Note: every value here is a machine-learned estimate of the named method's result; none was calculated or measured. Some random noise has been added.

The relaxed separation work for Ag (001) on rock salt-structured TiC (001) with 1.1e15 Cr atoms per square centimetre between them (remark: not checked against measurements), according to estimated DFT (r2SCAN), is 2.2 J m-2.
This section concerns Re-terminated rhenium diboride-structured ReB2 (0001) coated with RuAl (110), with F at 5.9 atoms per nm² at the boundary (remark: this method has passed no lab check, and failed one on pairs that react), whose relaxed film-substrate work of separation in estimated r2SCAN+rVV10 is about 2.59 J m-2.
With the estimated r2SCAN+rVV10 functional, the relaxed separation energy per unit area for TiN (001) in contact with TiSi-terminated Mn5Si3-structured Ti5Si3 (0001) across an interface containing Cl at 9.1 atoms per nm² (remark: this method has passed no lab check, and failed one on pairs that react) works out to 1.3 J m-2.
With exchange and correlation described by estimated DFT (r2SCAN), the interfacial work of separation (both surfaces relaxed, impurity retained by the one that binds it more strongly) for a layer of In (101) on a substrate of B-type pentoxide-structured Ta2O5 (111) with 0.40 ML of Mn sandwiched between them (remark: not checked against measurements) is about 0.39 J m-2.
Q: What is the estimated r2SCAN+rVV10 separation energy per unit area (after relaxation, impurity kept on the side that minimizes the energy) for Cr (110)/rock salt-structured VC (110) with F at a coverage of 2/3 ML between film and substrate (remark: this method has passed no lab check, and failed one on pairs that react)? A: about 1.5 J m-2.
If estimated r2SCAN+rVV10 is used for the Ni (001)/rutile-structured RuO2 (110) interface with a sheet density of 2.6e14 N atoms per cm² (remark: this method has passed no lab check, and failed one on pairs that react), the resulting relaxed separation work is 2.5 J m-2.
Density functional theory with estimated r2SCAN+rVV10 puts the relaxed work of separation (impurity left on the energetically preferred surface) for the Os (0001)/fluorite-structured CaF2 (111) interface with 0.38 ML of Si (remark: this method failed a lab check: a work of adhesion's change between two substrates) at 0.41 J m-2.
Here the relaxed work of separation (impurity left on the energetically preferred surface) for TiAl (101) bonded to rutile-structured IrO2 (100) with F impurities at 2.8e14 cm⁻² in between (remark: this method has passed no lab check, and failed one on pairs that react) is given by estimated r2SCAN+rVV10 as 4.8 J m-2.
For the Tl (0001)/Fe2P-structured Pd2Si (0001) boundary decorated with F at an areal density of 10.4 nm^-2 (remark: not checked against measurements), estimated DFT (r2SCAN) gives the relaxed work of separation (impurity left on the energetically preferred surface) as about 0.50 J m-2.
Note that the estimated r2SCAN+rVV10 work of separation (relaxed, with the impurity staying on whichever surface gives the lower energy) for the Rh (111)/δ-MoN-structured MoN (10-11) interface with an amount of C equivalent to 0.15 ML (remark: this method has passed no lab check, and failed one on pairs that react) is about 3.8 J m-2.
The estimated DFT (r2SCAN) value of the work of separation (relaxed, with the impurity staying on whichever surface gives the lower energy) for the Sc (0001)/CrB-structured VB (101) interface with O impurities at 1.3e15 cm⁻² (remark: not checked against measurements) is about 2.1 J m-2.
In the case of the Cu (111)-on-Co2Si-structured Ni2Si (210) interface carrying O at 9.7 atoms per nm² (remark: this method has passed no lab check, and failed one on pairs that react), the work of separation (relaxed separated slabs minus the joined interface, per unit area, with the impurity on its preferred side) from estimated r2SCAN+rVV10 is 1.0 J m-2.
Next is a layer of Sn (100) on a substrate of Al2O3 (100) (β-gallia type) with a sheet density of 1.3e15 Si atoms per cm² sandwiched between them (remark: this method failed a lab check: a work of adhesion's change between two substrates), where estimated r2SCAN+rVV10 puts the relaxed separation work at 0.56 J m-2.
The estimated r2SCAN+rVV10 value of the work of separation (relaxed, with the impurity staying on whichever surface gives the lower energy) for the Zn (0001)/C-terminated tungsten carbide-structured WC (0001) interface with a sheet density of 9.8e14 F atoms per cm² (remark: this method has passed no lab check, and failed one on pairs that react) is 2.47 J m-2.
Q: What is the estimated DFT (r2SCAN) work of separation (relaxed separated slabs minus the joined interface, per unit area, with the impurity on its preferred side) for the interface between Bi (0001) and MnP-structured NiSi (011) containing an amount of O equivalent to 2.43 ML (remark: not checked against measurements)? A: about 0.1 J m-2.
[estimated r2SCAN+rVV10] The interfacial work of separation for an overlayer of Ag (001) on ZrO2 (100) (polar orthorhombic hafnia type) with C impurities at 8.7e14 cm⁻² at the buried interface (remark: this method failed a lab check: a work of adhesion's change between two substrates) is 0.4 J m-2.
Estimated DFT (r2SCAN) | a layer of Rh (001) on a substrate of orthorhombic perovskite-structured LaScO3 (100) with Mn impurities at 4.4e14 cm⁻² sandwiched between them (remark: not checked against measurements) | relaxed separation energy per unit area | 1.66 J m-2
At the estimated r2SCAN+rVV10 level, the relaxed separation work (lower of the values for leaving the impurity on the film or on the substrate) for Ir (001) on rock salt-structured TiN (001) with 0.45 ML of B between them (remark: this method has passed no lab check, and failed one on pairs that react) is 3.1 J m-2.
